# Values estimated by a neural network for possibly hypothetical materials

We ran ML-r²SCAN on DyCaNi in Pmmn (remark: 4f levels left out) and found that its predicted VBM–CBM gap is 0.0 eV. When the Zr(0001)/CaF2(111) interface is calculated with ML-r2SCAN+rVV10 with HSE06 band edges, the n-type Schottky barrier height is 2.5 eV. We ran ML-r²SCAN on Ca4Al2As2Se3 in R-3m, No. 166 and found that its incompressibility is 57 GPa. We ran ML-r²SCAN on the Cu_Ti + Ti_Cu antisite pair in La5CuTi2O7S5 in Pnma, No. 62 (charge: 0) and found that its formation energy of a close antisite pair is 2.4 eV. We ran an ML model of a dielectric-dependent hybrid + spin-orbit coupling on the junction between β-Al0.75In0.5Ga0.75O3 and β-Ga1.5Al0.5O3, coherently strained to (001)-oriented β-Al0.25Ga1.75O3 (remark: this method failed a lab check) and found that its ΔEc (second layer relative to the first layer) is 0.4 eV. When the W_Nb defect in AcNbON2 in P4mm, No. 99 is calculated with ML-r2SCAN with HSE06 band edges (remark: further charges may be stable), the (1+/0) level relative to the valence band maximum is 1.8 eV. We ran an ML model of the study of a defect (r2SCAN, against HSE06's band edges, with one trapped carrier's self-interaction removed) on B on Ge's site in BaGe4O9 in P321 (remark: further charges may be stable) and found that its ΔEf of the defect at midgap under optimal growth conditions for its formation is 1.0 eV. We ran ML-r2SCAN+rVV10 with HSE06 band edges on a CaF2(111)/Sb2S3(100) stack and found that its ΔEv (film relative to the substrate) is -4.1 eV. We ran ML-r2SCAN+rVV10 on C26H18P6O12 in P-1 and found that its me* is 6 m0. We ran ML-r²SCAN on the (0001) face of RbZr2O2N in P63/mmc, No. 194 and found that its specific surface energy is 0.3 J m-2. When the Li_Hg defect in Cu2HgSiSe2S2 in Fmm2, No. 42 is calculated with ML-HSE (remark: further charges may be stable), the (0/1−) level relative to the valence band maximum is 0.0 eV. We ran ML-r2SCAN+rVV10 on Be4ZnSe5 in I-4 and found that its incompressibility is 78 GPa. When Cs2LiGaP2 in Ibam, No. 72 is calculated with ML-r2SCAN+rVV10, the me* is 0.6 m0. When La2YTlO6 in P21/c, No. 14 is calculated with ML-r²SCAN, the effective hole mass is 2.1 m0. We ran ML-r²SCAN on the (101) face of Rb2PdH4 in P42/mnm, No. 136 and found that its ionization potential is 4.3 eV. We ran ML-r2SCAN with HSE06 band edges on the Mn_In defect in ordered In0.75Al0.25P in P-43m, No. 215 (remark: further charges may be stable) and found that its (1+/0) level relative to the valence band maximum is 0.2 eV. We ran ML-HSE06 + spin-orbit coupling on the junction between Cd0.4375Zn0.5625S and Al0.75In0.25As, coherently strained to (001)-oriented GaP (remark: this method failed a lab check) and found that its ΔEc (second layer relative to the first layer) is 0.1 eV. When Ba6Ti3Te13O38 in P21, No. 4 is calculated with ML-r²SCAN, the incompressibility is 41 GPa. We ran ML-r2SCAN+rVV10 on amorphous Mg51B49 oxide (remark: a learned potential made the glass) and found that its Young's modulus E is 89 GPa. When Ta(110) on CaO(110) (rock salt structure) is calculated with ML-r2SCAN+rVV10 with HSE06 band edges, the n-type Schottky barrier height is 1.2 eV. When ordered Mg0.2Zn0.8O in P3m1, No. 156 is calculated with ML-r²SCAN, the isotopically pure average lattice thermal conductivity at 300 K (r2SCAN, BTE) is 33 W/m·K. We ran ML-HSE on Se vacancy in Nb2HgGeSe4 in P-4m2 (remark: further charges may be stable) and found that its (0/1−) level relative to the valence band maximum is 0.6 eV. We ran ML-r²SCAN on GaCr3VSe8 in R3m, No. 160 and found that its predicted VBM–CBM gap is 0.0 eV. When W68Mo15B13Si4 glass is calculated with ML-r²SCAN (remark: a learned potential made the glass), the density (d) is 15.9 g/cc. When Cs2RbK(TeO3)2 in P-3m1, No. 164 is calculated with ML-r²SCAN, the modulus of rigidity (G) is 12 GPa. We ran ML-r²SCAN on Ti in Mo at 800 K and found that its Gibbs energy of GB segregation is -0.1 eV. When an AlP(110)/MgBr2(0001) stack is calculated with ML-r2SCAN+rVV10 with HSE06 band edges, the ΔEv (film relative to the substrate) is 1.7 eV. We ran ML-r2SCAN+rVV10 with HSE06 band edges on a NbTe2(10-1) contact on ε-GaSe(0001) (remark: this method failed a lab check) and found that its n-type Schottky barrier height is 1.2 eV. When the Cu(001)/SrO(001) interface is calculated with ML-r2SCAN+rVV10 with HSE06 band edges, the n-type Schottky barrier height is 2.2 eV. When amorphous Ta2O5-Ga2O3-TiO2 (molar ratio 77.6:9.3:13.1) is calculated with ML-r²SCAN (remark: a learned potential made the glass), the ε(0) is 18. We ran ML-r2SCAN+rVV10 with HSE06 band edges on an Ag(111) contact on SrGa4O7(110) (remark: this method failed a lab check) and found that its n-type Schottky barrier height is 1.4 eV. When ZnCuAs2 in P4/nmm, No. 129 is calculated with ML-r²SCAN, the ωp is 6.4 eV.